All values below are estimates from a machine-learned model of what the named method would give, not calculations or measurements. Some random noise has been added.

Here the binding energy E_b (neutral defects, > 0 is attractive) for the complex formed by a platinum-for-silicon substitution and a copper interstitial defect in zinc-blende Si0.5Ge0.5 (No. 216, ordered alloy) is given by ML-predicted DFT-HSE06 as about 1.69 eV.
Going by ML-predicted DFT-HSE06, the trap binding energy (last interstitial only, all species neutral, positive if trapped) for Si containing the Na_i defect attached to a vacant site bordered by two In in substitutional positions should be 1.4 eV.
Within ML-predicted DFT-HSE06, the capture energy (drop in energy on adding one neutral interstitial to the neutral cluster) for a vacancy decorated with one P on adjacent substitutional sites in Si with interstitial O attached comes to about 2.6 eV.
ML-predicted DFT-HSE06 predicts the binding energy (positive if they attract) (between neutral defects) for Fe on Ge's site next to interstitial Ni in diamond-cubic Ge (Fd-3m) to be 1.6 eV.
For the binding energy for neutral defects (positive means attraction) of the (Ga(Ge) + B(i)) complex in α-Ge, ML-predicted DFT-HSE06 yields 0.8 eV.
The entry for a vacancy whose nearest neighbours include two Zn and two C in silicon-I (remark: all defects neutral) records the ML-predicted DFT-HSE06 cumulative binding energy as 4.6 eV.
For a system consisting of Nb on Si's site next to Re on Si's site in diamond cubic Si (Fd-3m), the ML-predicted DFT-HSE06 binding energy (positive if they attract) (between neutral defects) is 2.5 eV.
For Ru on Si's site next to Se on Si's site in diamond cubic Si (Fd-3m), the pairing energy (neutral pair from neutral constituents, positive means attraction) expected from ML-predicted DFT-HSE06 is 2.09 eV.
Applied to Fe on the Si site neighboring Pd on the Si site in zinc-blende Si<sub>0.5</sub>Ge<sub>0.5</sub> (compositionally ordered alloy), ML-predicted DFT-HSE06 gives the binding energy of the complex for neutral defects (positive = bound) as 0.4 eV.
For reference, the ML-predicted DFT-HSE06 binding energy (neutral defects, energy released on pairing) for the Re_Si–Ta_i complex in silicon (Si) is 2.5 eV.
